{"formula": "GaAlN2", "sg": "Pmc21", "case": "Si on Al's site", "xc": "ML-r2SCAN with HSE06 band edges", "remark": "further charges may be stable", "(+1/0) charge transition level above the VBM [eV]": 4.4}
{"formula": "SnO", "sg": "Pca2₁", "case": "Ce atom occupying a Sn lattice site", "xc": "ML-r2SCAN with HSE06 band edges", "remark": "further charges may be stable", "(+1/0) charge transition level above the VBM [eV]": 1.5}
{"formula": "Ca₃BiN", "sg": "Pm3̄m", "case": "O atom occupying a N lattice site", "xc": "ML-DD-RSH-CAM", "remark": "further charges may be stable", "(+1/0) charge transition level above the VBM [eV]": 1.1}
{"formula": "MgSeO₄", "sg": "Cmcm", "case": "interstitial H atom", "xc": "ML-HSE06", "remark": "further charges may be stable", "(+1/0) charge transition level above the VBM [eV]": 3.6}
{"formula": "NbRuSb", "sg": "F4̄3m", "case": "O atom occupying a Sb lattice site", "xc": "ML-r2SCAN with HSE06 band edges", "remark": "further charges may be stable", "(+1/0) charge transition level above the VBM [eV]": 0.3}
{"formula": "Ba₃SbN", "sg": "P6₃/mmc", "case": "Se atom occupying a N lattice site", "xc": "ML-HSE06", "remark": "further charges may be stable", "(+1/0) charge transition level above the VBM [eV]": 1.4}
{"formula": "LaZn₂NbN₄", "sg": "Pmn2₁", "case": "missing N atom", "xc": "ML-r2SCAN with HSE06 band edges", "remark": "further charges may be stable", "(+1/0) charge transition level above the VBM [eV]": 2.4}
{"formula": "AuPS₄", "sg": "P1̄", "case": "As atom occupying a S lattice site", "xc": "ML-r2SCAN+rVV10 with HSE06 band edges", "remark": "further charges may be stable", "(+1/0) charge transition level above the VBM [eV]": 0.5}
{"formula": "Cd₂SnTe₃", "sg": "R3m", "case": "Te antisite on the Cd site", "xc": "ML-r2SCAN with HSE06 band edges", "remark": "further charges may be stable", "(+1/0) charge transition level above the VBM [eV]": 0.2}
{"formula": "ZnP₂O₆", "sg": "C2/c", "case": "Cl atom occupying an O lattice site", "xc": "ML-r2SCAN with HSE06 band edges", "remark": "further charges may be stable", "(+1/0) charge transition level above the VBM [eV]": 5.0}
{"formula": "SrAs₂", "sg": "P2₁/c", "case": "missing As atom", "xc": "ML-r2SCAN with HSE06 band edges", "remark": "further charges may be stable", "(+1/0) charge transition level above the VBM [eV]": 0.6}
{"formula": "Mg6GeO8", "sg": "Fm-3m", "case": "F on O's site", "xc": "ML-r2SCAN with HSE06 band edges", "remark": "further charges may be stable", "(+1/0) charge transition level above the VBM [eV]": 5.4}
{"formula": "Rb₆PtGe₂O₂S₆", "sg": "P1̄", "case": "Sb atom occupying a Ge lattice site", "xc": "ML-DD-RSH-CAM", "remark": "further charges may be stable", "(+1/0) charge transition level above the VBM [eV]": 2.6}
{"formula": "C₄H₄CdN₆S₄", "sg": "C2/c", "case": "native Cd interstitial", "xc": "ML-DD-RSH-CAM", "remark": "further charges may be stable", "(+1/0) charge transition level above the VBM [eV]": 2.9}
{"formula": "PtS₂", "sg": "R3̄m", "case": "F atom occupying a S lattice site", "xc": "ML-DD-RSH-CAM", "remark": "further charges may be stable", "(+1/0) charge transition level above the VBM [eV]": 1.0}
{"formula": "BeB₂S₄", "sg": "I4̄", "case": "F atom occupying a S lattice site", "xc": "ML-HSE06", "remark": "further charges may be stable", "(+1/0) charge transition level above the VBM [eV]": 2.4}